Estimated by a model fitted to DFT

| compound | method | remark | result |
|---|---|---|---|
| R-3m Bi(01-12) on P21212 Pd7Se4(110) | ML-r2SCAN+rVV10 | - | ideal work of separation (W$_{sep}$) 1.48 J/m2 |
| P-6m2 WN(0001) on Fm-3m LaH2(111) | ML-r2SCAN+rVV10 | - | ideal work of separation (W$_{sep}$) 4.35 J/m2 |
| Cu(111)/Ta$_{3}$AlC$_{2}$(0001) stack | ML-r2SCAN+rVV10 | - | ideal work of separation (W$_{sep}$) 4.33 J/m2 |
| ScB$_{2}$(0001)/LaVO$_{4}$(010) stack | ML-r2SCAN+rVV10 | this method failed a lab check: work of separation | ideal work of separation (W$_{sep}$) 2.8 J/m2 |
| hexagonal NbN(10$\bar{1}$0)/AgBr(100) stack | ML-r2SCAN+rVV10 | this method failed a lab check: work of separation | ideal work of separation (W$_{sep}$) 0.6 J/m2 |
| CaCd$_{2}$P$_{2}$(10$\bar{1}$1)/SnSe(100) [Pnma] stack | ML-r2SCAN+rVV10 | - | ideal work of separation (W$_{sep}$) 0.49 J/m2 |
| Nb$_{4}$N$_{5}$(100)/BaPd(010) stack | ML-r2SCAN+rVV10 | - | ideal work of separation (W$_{sep}$) 1.59 J/m2 |
| ScB$_{2}$(0001)/Pr$_{2}$O$_{2}$Te(103) stack | ML-r2SCAN+rVV10 | this method failed a lab check: work of separation | ideal work of separation (W$_{sep}$) 1.99 J/m2 |
| Fm-3m TbAs(100) on I4/mmm Ba2ZrO4(001) | ML-r2SCAN+rVV10 | this method failed a lab check: work of separation | ideal work of separation (W$_{sep}$) 1.09 J/m2 |
| DyH$_{2}$(110)/CsF(110) stack | ML-r2SCAN+rVV10 | this method failed a lab check: work of separation | ideal work of separation (W$_{sep}$) 0.54 J/m2 |
| CaZrO$_{3}$(010)/ZnSe(110) stack | ML-r2SCAN+rVV10 | - | ideal work of separation (W$_{sep}$) 0.86 J/m2 |
| interface between Ba(110) and AlN(11$\bar{2}$0) | ML-r2SCAN+rVV10 | this method failed its lab check | separation work 1.19 J/m2 |
| K$_{2}$UO$_{4}$(001)/TiO$_{2}$(100) [P4$_{2}$/mnm] stack | ML-r2SCAN+rVV10 | - | ideal work of separation (W$_{sep}$) 0.44 J/m2 |
| Ti$_{2}$AlC(0001)/NbIr(101) stack | ML-r2SCAN+rVV10 | - | ideal work of separation (W$_{sep}$) 4.76 J/m2 |
| KI(110)/cubic CdS(110) stack | ML-r2SCAN+rVV10 | - | ideal work of separation (W$_{sep}$) 0.35 J/m2 |
| FeGa$_{3}$(111)/MoSe$_{2}$(0001) stack | ML-r2SCAN+rVV10 | - | ideal work of separation (W$_{sep}$) 0.67 J/m2 |
| NiAl(110) on CaCO3(10−14) (calcite structure) | ML-r2SCAN+rVV10 | this method failed a lab check: a work of adhesion's change between two substrates | separation work 0.64 J/m2 |
| interface between Pb(001) and TiC(110) | ML-r2SCAN+rVV10 | this method has passed no lab check, and failed one on pairs that react | separation work 1.91 J/m2 |
| NiAl(110)/Mo(100) stack | ML-r2SCAN+rVV10 | - | ideal work of separation (W$_{sep}$) 3.89 J/m2 |
| I4/mcm Mo2B(001) on I4/mmm Rb2HgO2(101) | ML-r2SCAN+rVV10 | this method failed a lab check: work of separation | ideal work of separation (W$_{sep}$) 0.5 J/m2 |
| HfPdSn(100)/PbClF(001) stack | ML-r2SCAN+rVV10 | - | ideal work of separation (W$_{sep}$) 0.78 J/m2 |
| interface between Ce(111) and Na$_{2}$O(110) | ML-r2SCAN+rVV10 | this method failed a lab check: a work of adhesion's change between two substrates | separation work 1.58 J/m2 |
| CaMoO$_{4}$(001)/InTaO$_{4}$(110) stack | ML-r2SCAN+rVV10 | - | ideal work of separation (W$_{sep}$) 0.87 J/m2 |
| KDyS$_{2}$(0001)/Sr$_{4}$P$_{2}$O(110) stack | ML-r2SCAN+rVV10 | - | ideal work of separation (W$_{sep}$) 0.79 J/m2 |
| ZrPtGe(100)/InTe(100) stack | ML-r2SCAN+rVV10 | - | ideal work of separation (W$_{sep}$) 2.27 J/m2 |
| ZrIr$_{3}$(100)/TaC(100) stack | ML-r2SCAN+rVV10 | - | ideal work of separation (W$_{sep}$) 3.97 J/m2 |
| Cmcm YSi(010) on P63/mcm Hf5Si3(10-10) | ML-r2SCAN+rVV10 | - | ideal work of separation (W$_{sep}$) 2.47 J/m2 |
| fcc Co(111)/Ni$_{3}$S$_{2}$(10$\bar{1}$1) stack | ML-r2SCAN+rVV10 | - | ideal work of separation (W$_{sep}$) 2.53 J/m2 |
| AlTi$_{4}$N$_{3}$(0001)/ThN(111) stack | ML-r2SCAN+rVV10 | - | ideal work of separation (W$_{sep}$) 3.78 J/m2 |
| Mo$_{2}$B(211)/Sn(110) stack | ML-r2SCAN+rVV10 | - | ideal work of separation (W$_{sep}$) 2.68 J/m2 |
| P63/mcm Sc5Si3(0001) on Fm-3m Al(110) | ML-r2SCAN+rVV10 | - | ideal work of separation (W$_{sep}$) 2.69 J/m2 |
| YAg(100)/TiO$_{2}$(101) [I4$_{1}$/amd] stack | ML-r2SCAN+rVV10 | this method failed a lab check: work of separation | ideal work of separation (W$_{sep}$) 2.98 J/m2 |